Estimates, from a fitted model

Table. ML-estimated second-order elastic constant C13 [GPa].
CuHF: 37.2
Cs3Fe4Br3O15: 19.3
Ca3SiGa6Mo3O23: 62
CaMg(TiO3)2: 109
HgZn2Se3 [P-3m1]: 39.8
La1.94Sr0.06CuO4: 96
CrGe2: 59
Os4Ce2Sc17: 48.0